{"formula": "LaₓBi₁₋ₓInO₃ (x = 0.5)/PbTiO₃ heterojunction on a (001) LaAlO₃ substrate", "xc": "an ML model of a dielectric-dependent hybrid+SOC", "remark": "this method failed a lab check", "ΔEc (PbTiO₃ relative to La₀.₅Bi₀.₅InO₃) [eV]": -1.3}
{"formula": "BaSnO₃/LaScO₃ heterojunction on a (001) AgTaO₃ substrate", "xc": "an ML model of a dielectric-dependent hybrid+SOC", "remark": "this method failed a lab check", "ΔEc (LaScO₃ relative to BaSnO₃) [eV]": 3.3}